crystal	symmetry	functional	ion-clamped dielectric constant
Ag<sub>2</sub>LaGaSe<sub>4</sub>	#82	ML-HSE06	7.08